Machine-learning estimates, not calculations

At the ML-r²SCAN+rVV10 level, NaCl-type KH(110) covered by delafossite PtCoO<sub>2</sub>(01-12) (remark: this method failed a lab check: work of separation) shows a work of interfacial separation of 1.28 J/m².
At the ML-r²SCAN+rVV10 level, enargite-type Cu<sub>3</sub>PSe<sub>4</sub>(010) covered by hexagonal Nd(0001) (remark: this method failed a lab check: work of separation) shows a work of interfacial separation of 2.71 J/m².
At the ML-r²SCAN+rVV10 level, cubic Xe(110) covered by cubic BeS(110) shows a work of interfacial separation of 0.14 J/m².
At the ML-r²SCAN+rVV10 level, cubic perovskite KTaO<sub>3</sub>(110) covered by orthorhombic ScAlO<sub>3</sub>(100) shows a work of interfacial separation of 1.6 J/m².
According to ML-r²SCAN+rVV10, TaN(10-10) [P-62m] covered by D0a Cu<sub>3</sub>Al(001) has a work of interfacial separation of 3.36 J/m².
According to ML-r²SCAN+rVV10, chalcopyrite AgAlTe<sub>2</sub>(110) covered by orthorhombic CuSbS<sub>2</sub>(100) has a work of interfacial separation of 0.36 J/m².
At the ML-r²SCAN+rVV10 level, Fm-3m VN(100) on P-3m1 Sc2C(10-10) shows a work of interfacial separation of 2.12 J/m².
At the ML-r²SCAN+rVV10 level, cubic ZnTe(100) covered by tetragonal RbN<sub>3</sub>(001) shows a work of interfacial separation of 0.9 J/m².